Estimates from a network trained on simulations for materials that may not exist

cubic Hg4BP9SN18 [F-43m], substitutional Se impurity at the S site (SeS) / ML-r2SCAN with HSE06 band edges (remark: further charges may be stable) / acceptor ionization energy (-/0): 3.0 eV
Cu2CdGeSeS3 [Cm], V on Cu's site / ML-r2SCAN+rVV10 with HSE06 band edges (remark: further charges may be stable) / acceptor ionization energy (-/0): 1.5 eV
LaMg2NbN4 [Pmn21], Li on Mg's site / ML-r2SCAN with HSE06 band edges (remark: further charges may be stable) / acceptor ionization energy (-/0): 0.4 eV
gamma-Sr2GeSe4, substitutional N impurity at the Se site (NSe) / ML-hybrid DFT (HSE06) (remark: further charges may be stable) / acceptor ionization energy (-/0): 0.8 eV
AgNiSbS3 [P212121], Sb vacancy / ML-r2SCAN+rVV10 with HSE06 band edges (remark: further charges may be stable) / acceptor ionization energy (-/0): 0.7 eV
Zn7P10 [Fdd2], Si on P's site / ML-DD-RSH-CAM (remark: further charges may be stable) / acceptor ionization energy (-/0): 0.5 eV
cubic Ag3NbS4 [P-43m], H at an interstitial site (H_{i}) / ML-r2SCAN+rVV10 with HSE06 band edges (remark: further charges may be stable) / acceptor ionization energy (-/0): 1.8 eV
tetragonal Al8Cu7AgBr32 [P-42c], Br self-interstitial (Br_{i}) / ML-DD-RSH-CAM (remark: further charges may be stable) / acceptor ionization energy (-/0): 2.8 eV
half-Heusler DyPtSb, substitutional Sn impurity at the Sb site (SnSb) / ML-hybrid DFT (HSE06) (remark: further charges may be stable; 4f levels left out) / acceptor ionization energy (-/0): 0.0 eV
LiC2O2 [C2/m], F on O's site / ML-hybrid DFT (HSE06) (remark: further charges may be stable) / acceptor ionization energy (-/0): 2.5 eV
chalcopyrite CuAlTe2, substitutional vanadium impurity at the Cu site / ML-r2SCAN+rVV10 with HSE06 band edges (remark: further charges may be stable) / acceptor ionization energy (-/0): 1.8 eV
tetragonal NaGa3As2Se2 [P-4m2], substitutional Bi impurity at the Ga site (BiGa) / ML-hybrid DFT (HSE06) (remark: further charges may be stable) / acceptor ionization energy (-/0): 1.5 eV